Estimates, from a fitted model

ML-estimated band gap energy [eV]
Cs₀.₉K₀.₁TaWO₆ is 3.56
orthorhombic gallium nickel indium oxide (GaNi₂InO₅) (Pbam) is 2.85
NaGeBiO4 is 3.50
Bi₂Te₀.₀₈Se₂.₉₂ is 0.40
Cu₂GeSe₂.₅S₀.₅ is 1.05
Be9Al2Sb2As6 is 1.19
Zn0.15Mn0.85Ga2Se4 is 2.52
Rb2NaDyCl6 is 6.63
BaCu2GeSe3.8S0.2 is 1.91
MgHg2Ba0.96Ca0.04Te4 is 1.09
Fe₀.₂Cd₃.₈STe₃ is 1.52
SrSe₀.₆S₀.₄ is 3.88
CaNbNS2 is 1.42
cesium cadmium mercury sulfide (Cs₂Cd₀.₀₄Hg₅.₉₆S₇) is 1.60
Al0.1In0.9CuSe2 (I-42d) is 1.10
Cs5NaGe4Se11 is 2.18
magnesium cadmium telluride (Mg₀.₉Cd₀.₁Te) is 3.12
Ga₀.₈Sb₁.₂Se₀.₃ is 0.59
triclinic MnSb₂H₁₂ (P-1) is 3.22
CsPbI₁.₇₇Br₁.₂₃ is 2.08
lithium cadmium indium iodide (LiCdInI₆) is 2.84
Ba2ZnNiO4 (P4/mmm) is 2.45
ErNi0.912Ru0.048Sb is 0.19
cesium zirconium selenide (Cs₂ZrSe₃) is 1.92
lead tin sulfide (Pb₀.₉₄Sn₀.₀₆S) is 0.44
AuAs₀.₆₉P₀.₃₁S₄ is 1.79
FeC₂S₁.₉₄N₂O₀.₀₆ is 3.21
GeNCl is 4.19
GeSe0.85Te0.15 is 0.84
orthorhombic sodium platinum sulfide (Na₂PtS₂) (Cmc2₁) is 1.58
Ba₂Sb₄MoO₁₀ is 2.15
ordered NaSe₀.₅S₁.₅ is 2.29